Crystal  Symmetry  System  Method  Remark  Result
ZnSiN2  Pna21, #33  zinc vacancy hopping, ion charge: 2, path: the easiest  ML-HSE06 on a learned potential's paths  -  migration barrier Em 0.84 eV
Pd2Ge  P-62m, #189  -  ML-r2SCAN meta-GGA  -  bulk resistivity at room temperature 16.3 μΩ-cm
trigonal Sb2Te(0001)/orthorhombic AlInN2(010) [wurtzite (10-10)] interface  -  -  ML-r2SCAN+rVV10  this method failed a lab check  work of separation 0.97 J m-2
Ti10In5C3N8  P6mm, #183  -  ML-r2SCAN meta-GGA  -  estimated bandgap 0.00 eV
ErGa2/ZnO(000-1)  -  -  ML-r2SCAN meta-GGA  -  interfacial energy per unit area (γ_int) -3.19 J m-2
Ba5Nb3O12F  P63/m  (21-30) surface  ML-r2SCAN+rVV10  -  valence band maximum below the vacuum level 5.33 eV
SrCuScTe2S  Cmcm  interstitial Cu  ML-r2SCAN with HSE06 band edges  further charges may be stable  (0/+1) defect level above the top of the valence band 1.00 eV
amorphous Si73La23Sc4 oxynitride with 20% N  -  -  ML-HSE06 hybrid DFT  a learned potential made the glass  estimated band gap Eg including band-tail states 4.66 eV
amorphous Al58Zr30Lu12 oxide  -  -  ML-r2SCAN+rVV10  a learned potential made the glass  energy of formation -3.43 eV per atom
BaAl2Y2O7  I4/mmm  -  ML-r2SCAN+U  -  me* 0.65 m_e
BaGa4Se7  Pmn21  -  ML-r2SCAN+rVV10  -  estimated bandgap 2.19 eV
KH2AsO4  Fdd2  As on K's site, in the growth that favours it most  ML-r2SCAN with HSE06 band edges  further charges may be stable  defect formation energy E^f for a mid-gap Fermi level 2.51 eV